Task: estimate the ML-HSE06 + SOC result for the Zn<sub>x</sub>Cd<sub>1−x</sub>Se (x = 0.4375)–Zn<sub>0.25</sub>Cd<sub>0.3125</sub>Mg<sub>0.4375</sub>S<sub>0.75</sub>Se<sub>0.25</sub> heterointerface, strained to InP (001) (remark: this method failed a lab check).
Answer: CBO (Zn<sub>0.25</sub>Cd<sub>0.3125</sub>Mg<sub>0.4375</sub>S<sub>0.75</sub>Se<sub>0.25</sub> − Zn<sub>0.4375</sub>Cd<sub>0.5625</sub>Se) 0.51 eV